Surrogate-model predictions

Crystal & Method & Remark & Result \\
\hline
R$\bar{3}$m RbLuSe$_2$(0001) on top of P$\bar{3}$m1 SrMg$_2$N$_2$(0001) & ML-r2SCAN+rVV10 & - & ideal work of separation (W$_{sep}$) 0.2 J/m^2 \\
I4/m Ti$_5$Se$_4$(110) on top of R$\bar{3}$m LiPb(11$\bar{2}$0) & ML-r2SCAN+rVV10 & - & ideal work of separation (W$_{sep}$) 0.8 J/m^2 \\
Pm-3m Mg3NF3(100) on Pm-3m UO3(100) & ML-r2SCAN+rVV10 & - & ideal work of separation (W$_{sep}$) 0.7 J/m^2 \\
P2$_1$3 rhodium silicide (110) on top of Fm$\bar{3}$m nickel disilicide (110) & ML-r2SCAN+rVV10 & - & ideal work of separation (W$_{sep}$) 2.4 J/m^2 \\
P6/mmm NdGa$_2$(0001) on top of P4/mmm iron platinum (100) & ML-r2SCAN+rVV10 & - & ideal work of separation (W$_{sep}$) 4 J/m^2 \\
Fd$\bar{3}$m Pd$_{13}$Te$_3$(111) on top of R$\bar{3}$m RbSmSe$_2$(0001) & ML-r2SCAN+rVV10 & this method failed a lab check: work of separation & ideal work of separation (W$_{sep}$) 0.6 J/m^2 \\
I4/mcm titanium diantimonide (112) on top of P6$_3$/mmc lithium peroxide (0001) & ML-r2SCAN+rVV10 & this method failed a lab check: work of separation & ideal work of separation (W$_{sep}$) 1.7 J/m^2 \\
I4$_1$/amd dimolybdenum nitride (001) on top of P6/mmm CoSn(10$\bar{1}$0) & ML-r2SCAN+rVV10 & - & ideal work of separation (W$_{sep}$) 2.9 J/m^2 \\
calcium(111) in contact with diniobium carbide (01$\bar{1}$1) & ML-r2SCAN+rVV10 & this method has passed no lab check, and failed one on pairs that react & separation work 2.1 J/m^2 \\
aluminum(111) in contact with V-ended trivanadium silicide (111) & ML-r2SCAN+rVV10 & this method has passed no lab check, and failed one on pairs that react & separation work 3.4 J/m^2 \\
Ibam Ba$_2$ZnAs$_2$(010) on top of C2/m CuNbO$_3$(110) & ML-r2SCAN+rVV10 & - & ideal work of separation (W$_{sep}$) 1 J/m^2 \\
F$\bar{4}$3m lithium zinc phosphide (110) on top of Fd$\bar{3}$m germanium(110) & ML-r2SCAN+rVV10 & - & ideal work of separation (W$_{sep}$) 1.8 J/m^2 \\
I4/mmm SrGa$_4$(101) on top of I$\bar{4}$ Zr$_3$Te(101) & ML-r2SCAN+rVV10 & - & ideal work of separation (W$_{sep}$) 2.5 J/m^2 \\
P6$_3$/mmc Ti$_2$GaC(0001) on top of P6/mmm hafnium diboride (10$\bar{1}$1) & ML-r2SCAN+rVV10 & - & ideal work of separation (W$_{sep}$) 4.2 J/m^2 \\
Fd$\bar{3}$m LaRh$_2$(111) on top of P6$_3$/mmc Mo$_2$GaC(0001) & ML-r2SCAN+rVV10 & - & ideal work of separation (W$_{sep}$) 3.3 J/m^2 \\
Fm$\bar{3}$m tantalum nitride (100) on top of P$\bar{3}$m1 hafnium disulfide (0001) & ML-r2SCAN+rVV10 & this method failed a lab check: work of separation & ideal work of separation (W$_{sep}$) 1.4 J/m^2 \\
Fm$\bar{3}$m vanadium dihydride (111) on top of Cmmm cadmium uranate (010) & ML-r2SCAN+rVV10 & this method failed a lab check: work of separation & ideal work of separation (W$_{sep}$) 1 J/m^2 \\
P$\bar{3}$1c Ti$_6$O(0001) on top of R$\bar{3}$m bismuth(0001) & ML-r2SCAN+rVV10 & - & ideal work of separation (W$_{sep}$) 1.8 J/m^2 \\
P63/mmc Ti2AlN(0001) on Imm2 Cu2SnTe3(010) & ML-r2SCAN+rVV10 & - & ideal work of separation (W$_{sep}$) 2.8 J/m^2 \\
lithium(110) in contact with Nb-ended Nb$_2$AlC(0001) & ML-r2SCAN+rVV10 & this method has passed no lab check, and failed one on pairs that react & separation work 2.4 J/m^2 \\
R$\bar{3}$m RbHoSe$_2$(10$\bar{1}$4) on top of Fm$\bar{3}$m lithium selenide (110) & ML-r2SCAN+rVV10 & - & ideal work of separation (W$_{sep}$) 0.6 J/m^2 \\
I4/mmm Ba$_2$ZnN$_2$(001) on top of Cmc2$_1$ strontium pyroniobate (010) & ML-r2SCAN+rVV10 & - & ideal work of separation (W$_{sep}$) 0.7 J/m^2 \\
Fm$\bar{3}$m cesium hexachloroplatinate (110) on top of Pnma gadolinium aluminate (100) & ML-r2SCAN+rVV10 & - & ideal work of separation (W$_{sep}$) 1 J/m^2 \\
P63/mmc Ti3Al(10-10) on P-6m2 NbN(10-10) & ML-r2SCAN+rVV10 & - & ideal work of separation (W$_{sep}$) 3.9 J/m^2 \\
R$\bar{3}$m NaInS$_2$(10$\bar{1}$1) on top of P$\bar{3}$m1 SrMg$_2$As$_2$(0001) & ML-r2SCAN+rVV10 & - & ideal work of separation (W$_{sep}$) 0.7 J/m^2 \\
I4$_1$md niobium phosphide (001) on top of P6$_3$/mmc lutetium(0001) & ML-r2SCAN+rVV10 & - & ideal work of separation (W$_{sep}$) 3.9 J/m^2 \\
Fd-3m LaMg2(111) on Fm-3m KCl(100) & ML-r2SCAN+rVV10 & this method failed a lab check: work of separation & ideal work of separation (W$_{sep}$) 0.3 J/m^2 \\
P6$_3$/mmc nickel arsenide (10$\bar{1}$0) on top of P6$_3$/mmc indium monoselenide (0001) & ML-r2SCAN+rVV10 & this method failed a lab check: work of separation & ideal work of separation (W$_{sep}$) 0.3 J/m^2 \\
I4/mcm pentavanadium trisilicide (100) on top of Fm$\bar{3}$m barium sulfide (100) & ML-r2SCAN+rVV10 & this method failed a lab check: work of separation & ideal work of separation (W$_{sep}$) 1.7 J/m^2 \\
P6$_3$/mmc InGaO$_3$(0001) on top of R$\bar{3}$m yttrium oxyfluoride (0001) & ML-r2SCAN+rVV10 & - & ideal work of separation (W$_{sep}$) 0.9 J/m^2 \\
Fm$\bar{3}$m iridium(110) on top of Pmmn Cu$_3$Al(001) & ML-r2SCAN+rVV10 & - & ideal work of separation (W$_{sep}$) 4.4 J/m^2 \\
Pnma ZrGe(110) on Fm-3m ThSe(100) & ML-r2SCAN+rVV10 & - & ideal work of separation (W$_{sep}$) 1.6 J/m^2 \\